# Surrogate-model predictions for real and hypothetical materials (not simulated directly)

| Compound | Space group | Theory | Result |
|---|---|---|---|
| CdAuF6 | P21/c, monoclinic | ML-r2SCAN | vibrational free energy at 298 K 1 meV/atom |
| Sr2YInTe5 | Cmc21, orthorhombic | ML-r²SCAN+rVV10 | effective hole mass for density of states calculations 1.2 m₀ |
| Ca2LaGa3Se | P42/mmc | ML-r2SCAN | 450 nm reflectance 41 % |
| LaPdSi3 | I4mm, tetragonal | ML-r2SCAN | imaginary relative permittivity (2nk) at 633 nm 25 |
| YAlAuGa2 | P3m1 | ML-r2SCAN | cohesive energy including spin-orbit coupling 4.0 eV atom⁻¹ |
| Lu4Br5 | C2/m | ML-r²SCAN+rVV10 | elastic constant C66 19 GPa |
| Pt2Si(100) [I4/mmm] on a SrTiO3(110) [Pm-3m] substrate, fit 2 | - | ML-r²SCAN+rVV10 | interface dipole (ID) 1.2 eV |
| La5FeTe3Ru2 | P1, triclinic | ML-r2SCAN | T_CW 29 K |